compound & space group & functional & remark & estimated band gap [eV] \\
\hline
CuAgS₂ & Pmmm, no. 47 & ML-DFT-PBEsol & - & 0.0 \\
Cs₃AsS₃ & C2/m, no. 12 & ML-r2SCAN+rVV10 & - & 2.4 \\
Lu4Nb5Mo3Ga6C6 & Cm & ML-DFT-PBEsol & - & 0.0 \\
Co₂Zn₃La₃ & C2/m, no. 12 & ML-DFT-r2SCAN & - & 0.0 \\
RuYTe₄ & P2₁/c, no. 14 & ML-DFT-r2SCAN & - & 0.0 \\
Ga₄IrRh₂Ru & R-3m, no. 166 & ML-DFT-r2SCAN & - & 0.0 \\
SmRh3Cu2 & P6/mmm & ML-DFT-r2SCAN & 4f levels left out & 0.0 \\
Na2Cu2MgZnTe4 & P21/m & ML-r2SCANh & - & 1.8 \\
RbBeNbO4 & Pna21 & ML-DFT-r2SCAN & - & 5.1 \\
Zn₃Al₃Mg₂La₂ & I4/mmm, no. 139 & ML-DFT-r2SCAN & - & 0.0 \\
Pt₂Mg₈Ge & C2/m, no. 12 & ML-DFT-r2SCAN & - & 0.0 \\
Pd₃SeS₅ & P2₁2₁2₁, no. 19 & ML-DFT-r2SCAN & - & 0.3 \\